Estimated by a model fitted to DFT

rhombohedral PdCoO₂(01-12)/cubic TbZn(100) was studied in ML-estimated r2SCAN+rVV10, where its work of separation equals 3.86 J/m².
Within ML-estimated r2SCAN+rVV10, P3121 Te(10-10) on Imma MgB7(011) is found to have a work of separation of 1.33 J/m².
cubic NbRh₃(100)/orthorhombic Ag₃Sn(100) was studied in ML-estimated r2SCAN+rVV10, where its work of separation equals 3.43 J/m².
Within ML-estimated r2SCAN+rVV10, cubic Ca(111)/hexagonal CoSn(10-10) is found to have a work of separation of 2.15 J/m².
Within ML-estimated r2SCAN+rVV10, hexagonal ZrB₂(11-20)/rhombohedral CuAlO₂(01-12) (remark: this method failed a lab check: work of separation) is found to have a work of separation of 1.73 J/m².
Y(0001) in contact with N-ended MoN(11−20) was studied in ML-estimated r2SCAN+rVV10 (remark: this method has passed no lab check, and failed one on pairs that react), where its work of separation equals 3.65 J/m².
Within ML-estimated r2SCAN+rVV10, tetragonal WB(001)/cubic Au(111) is found to have a work of separation of 2.46 J/m².
Within ML-estimated r2SCAN+rVV10, orthorhombic YGe(001)/tetragonal Ti₃Ge(110) is found to have a work of separation of 2.14 J/m².
Within ML-estimated r2SCAN+rVV10, tetragonal FePt(001)/cubic Ir(100) is found to have a work of separation of 7.35 J/m².
Within ML-estimated r2SCAN+rVV10, I4/mcm W2B(101) on Fm-3m Cu(100) is found to have a work of separation of 3.91 J/m².
Within ML-estimated r2SCAN+rVV10, cubic ScRh₃(110)/tetragonal Cu₂CdSnS₄(001) (remark: this method failed a lab check: work of separation) is found to have a work of separation of 2.22 J/m².
P-3m1 Ag2F(01-11) on P3121 IrGe4(10-11) was studied in ML-estimated r2SCAN+rVV10, where its work of separation equals 1.47 J/m².
hexagonal Ti₂AlC(0001)/cubic GaAs(111)A was studied in ML-estimated r2SCAN+rVV10 (remark: this method failed a lab check: work of separation), where its work of separation equals 3.06 J/m².
Within ML-estimated r2SCAN+rVV10, Pm-3m YAg(100) on Fd-3m SrPd2(110) is found to have a work of separation of 3.01 J/m².
cubic BN(110)/cubic Cs₂PtCl₆(110) was studied in ML-estimated r2SCAN+rVV10, where its work of separation equals 0.31 J/m².
orthorhombic CaTi₂O₄(010)/orthorhombic CuTe(001) was studied in ML-estimated r2SCAN+rVV10, where its work of separation equals 1 J/m².
Within ML-estimated r2SCAN+rVV10, orthorhombic TaNi₃(100)/orthorhombic Cu₃Al(100) is found to have a work of separation of 4.47 J/m².
cubic PdAs₂(110)/orthorhombic Zr₃AlN(001) was studied in ML-estimated r2SCAN+rVV10, where its work of separation equals 2.95 J/m².
tetragonal Bi₂O₂Te(112)/tetragonal SnO(001) was studied in ML-estimated r2SCAN+rVV10, where its work of separation equals 0.34 J/m².
Within ML-estimated r2SCAN+rVV10, cubic ScS(100)/tetragonal WO₃(001) (remark: this method failed a lab check: work of separation) is found to have a work of separation of 1.42 J/m².
tetragonal Nb₂₁S₈(100)/cubic TmIn₃(100) was studied in ML-estimated r2SCAN+rVV10, where its work of separation equals 2.37 J/m².
cubic Ni(100)/trigonal PtS₂(0001) was studied in ML-estimated r2SCAN+rVV10 (remark: this method failed a lab check: work of separation), where its work of separation equals 2.32 J/m².
Cmcm HfSi2(021) on P-3m1 CaCd2Sb2(0001) was studied in ML-estimated r2SCAN+rVV10 (remark: this method failed a lab check: work of separation), where its work of separation equals 0.98 J/m².
Within ML-estimated r2SCAN+rVV10, P63/mmc C(0001) on F-43m GaN(111)A (remark: this method failed a lab check: work of separation) is found to have a work of separation of 0.74 J/m².
Within ML-estimated r2SCAN+rVV10, P-3m1 AgScSe2(10-10) on Pbca HfO2(001) is found to have a work of separation of 1.2 J/m².
orthorhombic Mo₂C(010)/orthorhombic SrCaSn(100) was studied in ML-estimated r2SCAN+rVV10 (remark: this method failed a lab check: work of separation), where its work of separation equals 1.98 J/m².
tetragonal W₅Si₃(101)/rhombohedral MoS₂(0001) was studied in ML-estimated r2SCAN+rVV10 (remark: this method failed a lab check: work of separation), where its work of separation equals 1.09 J/m².
P63/mmc Ti2GaN(0001) on Pna21 ZnSiN2(100) was studied in ML-estimated r2SCAN+rVV10 (remark: this method failed a lab check: work of separation), where its work of separation equals 4.08 J/m².
hexagonal Ru₇B₃(10-10)/hexagonal AcCl₃(10-10) was studied in ML-estimated r2SCAN+rVV10 (remark: this method failed a lab check: work of separation), where its work of separation equals 0.99 J/m².
Within ML-estimated r2SCAN+rVV10, I4/mcm Hf2Si(211) on Fm-3m Pt(100) is found to have a work of separation of 5.6 J/m².
orthorhombic TaNi₃(010)/hexagonal TaB₂(10-12) was studied in ML-estimated r2SCAN+rVV10, where its work of separation equals 5.19 J/m².
cubic Mo(100)/SiC(100) (F-43m) was studied in ML-estimated r2SCAN+rVV10 (remark: this method failed a lab check: work of separation), where its work of separation equals 5.38 J/m².